{"formula": "Ba3Mn(PO4)2", "sg": "P-1", "xc": "ML-r2SCAN+U", "mean electron effective mass [electron masses]": 0.80}
{"formula": "CuGaI2Br2", "sg": "C2", "xc": "ML-r2SCAN+rVV10", "mean electron effective mass [electron masses]": 0.52}
{"formula": "Y2O2IBr", "sg": "P4mm", "xc": "ML-r2SCAN+rVV10", "mean electron effective mass [electron masses]": 1.28}
{"formula": "KGeO(AsO4)", "sg": "Cmce", "xc": "ML-r2SCAN meta-GGA", "mean electron effective mass [electron masses]": 0.40}
{"formula": "C16H16ClNO2", "sg": "P-1", "xc": "ML-r2SCAN+rVV10", "mean electron effective mass [electron masses]": 7.5}
{"formula": "Rb4Sc2Si8O21", "sg": "C222_1", "xc": "ML-r2SCAN meta-GGA", "mean electron effective mass [electron masses]": 0.54}
{"formula": "C18H28N2O2", "sg": "P-1", "xc": "ML-r2SCAN+rVV10", "mean electron effective mass [electron masses]": 5.7}
{"formula": "K7RbTl4Rh12F48", "sg": "P-62c", "xc": "ML-r2SCAN meta-GGA", "mean electron effective mass [electron masses]": 14.2}
{"formula": "KBaAs", "sg": "P6_3/mmc", "xc": "ML-r2SCAN+rVV10", "mean electron effective mass [electron masses]": 0.28}
{"formula": "Li2Y4B2Se11", "sg": "P-1", "xc": "ML-r2SCAN meta-GGA", "mean electron effective mass [electron masses]": 1.20}
{"formula": "Ba2SiO2S2", "sg": "P2_1/m", "xc": "ML-r2SCAN meta-GGA", "mean electron effective mass [electron masses]": 0.74}
{"formula": "NaNbF6", "sg": "R-3", "xc": "ML-r2SCAN+rVV10", "mean electron effective mass [electron masses]": 30}
{"formula": "K4(O2)6Cl", "sg": "Im-3", "xc": "ML-r2SCAN meta-GGA", "mean electron effective mass [electron masses]": 3.6}
{"formula": "Rb2Se2O7", "sg": "P2_1/c", "xc": "ML-r2SCAN meta-GGA", "mean electron effective mass [electron masses]": 0.73}
{"formula": "Sr2Mg14CuNi7Te8O48", "sg": "P-1", "xc": "ML-r2SCAN+U", "mean electron effective mass [electron masses]": 10.5}
{"formula": "N2H3Br3", "sg": "P2_1/m", "xc": "ML-r2SCAN+rVV10", "mean electron effective mass [electron masses]": 0.62}
{"formula": "KAg2VO4", "sg": "I-42m", "xc": "ML-r2SCAN meta-GGA", "mean electron effective mass [electron masses]": 0.79}
{"formula": "CoSnTeO6", "sg": "P42nm", "xc": "ML-r2SCAN+U", "mean electron effective mass [electron masses]": 0.31}
{"formula": "NbVO5", "sg": "P4/n", "xc": "ML-r2SCAN+rVV10", "mean electron effective mass [electron masses]": 1.05}
{"formula": "KCs5Br6", "sg": "C2", "xc": "ML-r2SCAN+rVV10", "mean electron effective mass [electron masses]": 0.38}
{"formula": "La3O4At", "sg": "P4/mmm", "xc": "ML-r2SCAN meta-GGA", "mean electron effective mass [electron masses]": 0.70}
{"formula": "CsRb2ZnH5", "sg": "I4/mcm", "xc": "ML-r2SCAN meta-GGA", "mean electron effective mass [electron masses]": 0.68}
{"formula": "C22H13ClO2", "sg": "P-1", "xc": "ML-r2SCAN+rVV10", "mean electron effective mass [electron masses]": 6.7}
{"formula": "KNa2Np12O36", "sg": "P-1", "xc": "ML-r2SCAN+U", "mean electron effective mass [electron masses]": 8.7}
{"formula": "K2SiSe3", "sg": "C2/m", "xc": "ML-r2SCAN+rVV10", "mean electron effective mass [electron masses]": 0.90}
{"formula": "Mg5Mn2O8", "sg": "Immm", "xc": "ML-r2SCAN+U", "mean electron effective mass [electron masses]": 1.66}
{"formula": "RbZr2(AsO4)3", "sg": "R-3c", "xc": "ML-r2SCAN meta-GGA", "mean electron effective mass [electron masses]": 4.0}
{"formula": "C14H12Cl4Sn", "sg": "C2/c", "xc": "ML-r2SCAN+rVV10", "mean electron effective mass [electron masses]": 2.49}
{"formula": "RbIn(TeO3)2", "sg": "Pnma", "xc": "ML-r2SCAN meta-GGA", "mean electron effective mass [electron masses]": 1.42}
{"formula": "Rb5LiS2Se", "sg": "P4/mmm", "xc": "ML-r2SCAN+rVV10", "mean electron effective mass [electron masses]": 0.39}
{"formula": "SrNi(SeO3)2", "sg": "P2_1/c", "xc": "ML-r2SCAN+U", "mean electron effective mass [electron masses]": 11.5}
{"formula": "Cs3Ca2TaO6", "sg": "C2/m", "xc": "ML-r2SCAN meta-GGA", "mean electron effective mass [electron masses]": 0.62}